Estimates for ideal, clean interfaces

With surrogate r2SCAN+rVV10, we obtain for Hf(0001)/Ta-terminated CuAl2-type Ta₂B(001) (remark: this method has passed no lab check, and failed one on pairs that react) a W_sep of 4.14 J/m2. Calculations on P-3m1 Zr5Te6(10-10) on Pnma Ni2Ge(100) with surrogate r2SCAN+rVV10 yield a W_sep of 1.89 J/m2. Calculations on Ti₃Al(202̄1) on MoC(112̄0) with surrogate r2SCAN+rVV10 yield a W_sep of 5.29 J/m2. Calculations on Ti₈C₅(011̄2) on ZnCl₂(010) with surrogate r2SCAN+rVV10 (remark: this method failed a lab check: work of separation) yield a W_sep of 1.56 J/m2. Calculations on NbB(010) on TaN(112̄0) (P6̄m2) with surrogate r2SCAN+rVV10 yield a W_sep of 4 J/m2. Calculations on Ru₅Si₃(110) on CuBr(110) with surrogate r2SCAN+rVV10 (remark: this method failed a lab check: work of separation) yield a W_sep of 1.75 J/m2. With surrogate r2SCAN+rVV10, we obtain for PdCu₃(100) on YPtSb(110) (remark: this method failed a lab check: work of separation) a W_sep of 2.57 J/m2. Calculations on LaRu₂(110) on TiSi₂(021) (Cmcm) with surrogate r2SCAN+rVV10 yield a W_sep of 4.13 J/m2. Calculations on BiI₃(011̄2) on Si(110) with surrogate r2SCAN+rVV10 yield a W_sep of 1.12 J/m2. Calculations on BaMoO₃(100) on AgBr(100) with surrogate r2SCAN+rVV10 (remark: this method failed a lab check: work of separation) yield a W_sep of 1.09 J/m2. With surrogate r2SCAN+rVV10, we obtain for Cmcm YSi(001) on P63/mmc Mg(0001) a W_sep of 1.43 J/m2. Calculations on CaB₂O₄(001) on AlO₂H(100) with surrogate r2SCAN+rVV10 yield a W_sep of 0.64 J/m2. With surrogate r2SCAN+rVV10, we obtain for Al₃Sc(111)/Sc-terminated aluminium diboride-type ScB₂(0001) (remark: this method has passed no lab check, and failed one on pairs that react) a W_sep of 2.74 J/m2. With surrogate r2SCAN+rVV10, we obtain for F-43m AgI(100) on Pnma BiF3(010) a W_sep of 0.24 J/m2. Calculations on P4/mbm Nb3Si2(110) on Cmcm ScGe(010) with surrogate r2SCAN+rVV10 yield a W_sep of 2.74 J/m2. With surrogate r2SCAN+rVV10, we obtain for P-62m Pd2Ge(10-10) on Fddd TiSi2(010) a W_sep of 3.04 J/m2.